Predictions of a model fitted to DFT for known or invented materials (not first-principles results):

formula & space group & system & functional & remark & result \\
\hline
PtCrTiO6 & P42nm & (110) surface & an ML model of the study of adsorption in HSE06+D4 (starting from r²SCAN+rVV10's structures) & - & adsorption energy of O by HSE06+D4 2.48 eV \\
GaAs0.25Sb0.75/In0.9375Ga0.0625P on GaSb(001) & - & - & ML-HSE06 with spin–orbit coupling & this method failed a lab check & electron barrier from the first layer into the second -0.13 eV \\
W (110) on SnO (001) & - & - & ML-r²SCAN+rVV10 & this method failed a lab check & work of separation 1.85 J/m² \\
a-ZrO$_2$ with a Mn metal gate, with 2 O/nm² at the interface & - & - & ML-r2SCAN & a learned potential made the glass & unrelaxed work of separation 3.06 J/m² \\
Tm$_2$ZnSe$_4$ & Pnma & - & ML-r2SCAN & - & static dielectric constant 13.3 \\
a-Al$_2$O$_3$ with a crystalline Nb$_3$AlN$_4$ metal gate, with 4.5 O/nm² at the interface & - & - & ML-r2SCAN & a learned potential made the glass; this method failed a lab check & effective work function 4.74 eV \\
Zr$_2$Ru$_3$In$_2$ & I4/mmm & - & ML-r2SCAN & - & estimated band gap 0.00 eV \\
CuAlO$_2$ (01$\bar{1}$2) [R$\bar{3}$m] on AlAs (100) [F$\bar{4}$3m] & - & - & ML-r²SCAN+rVV10 with HSE06 band edges & - & valence offset (film less substrate) -1.37 eV \\
Mo$_2$TeSe$_5$ & P4/mmm & - & ML-r²SCAN+rVV10 & - & formation energy -0.33 eV per atom \\
manganese (Mn) & Im$\bar{3}$m & dilute Nb impurity & ML-r2SCAN & - & heat of solution from its element -0.01 eV \\
monolayer MoSSe (Se side down) on Ta2Se & - & - & ML-r²SCAN+rVV10 & - & unrelaxed work of separation 0.34 J/m² \\
TiB on O-terminated diamond(001) & - & - & ML-r²SCAN with HSE06 band edges & this method failed a lab check & electron barrier 3.22 eV \\
RbScHCP2O9 & P-1 & - & ML-r2SCAN & - & static dielectric constant 6.6 \\
Ti$_5$Si$_3$/diamond (110) stack & - & - & ML-r²SCAN with HSE06 band edges & this method failed a lab check & electron barrier 4.37 eV \\
Ti (0001) on Mo-terminated MoB$_2$ (0001) & - & - & ML-r²SCAN+rVV10 & this method failed a lab check & work of separation 5.42 J/m² \\
Y$_2$MgO$_4$ & P4/ncc & point defect V$_{Y}^{0}$, Y-rich & ML-r2SCAN & - & formation energy 13.47 eV \\
Sc$_4$Bi$_5$ & I4/mmm & - & ML-r2SCAN & - & plasma frequency 3.69 eV \\
Li$_2$HfSb$_2$S$_6$ & P2$_1$/c & (010) face, from the bulk band edges & ML-HSE06 & - & ionization energy 5.75 eV \\
AlBi10CsS20Ti2 & P-6c2 & (0001) face & ML-r2SCAN & - & surface energy 0.16 J/m² \\
a-Ho$_{0.6}$Al$_{0.4}$O$_{1.5}$ deposited on InGaAs$_2$ & - & - & ML-r²SCAN with hybrid band edges & a learned potential made the glass; this method failed a lab check; 4f levels left out & electron barrier 2.85 eV \\
Ta$_3$Al$_2$ & Cmmm & - & ML-r2SCAN & - & bulk modulus 179 GPa \\
Ba$_3$Sr$_3$TiO$_8$ & P$\bar{1}$ & point defect V$_{O}$ & ML-DD-RSH-CAM & further charges may be stable & transition level above valence band (+1/0) 4.84 eV \\
Ba$_2$MgSb$_2$ & Ibam & point defect V$_{Ba}$, at the chemical potential limit most favorable to the defect & ML-r²SCAN+rVV10 with HSE06 band edges & further charges may be stable & formation energy with Fermi level in mid gap 1.39 eV \\
barium stannate (BaSnO$_3$) & Pm$\bar{3}$m & point defect Sb$_{Sn}$ & ML-DD-RSH-CAM & further charges may be stable & transition level above valence band (+1/0) 3.70 eV \\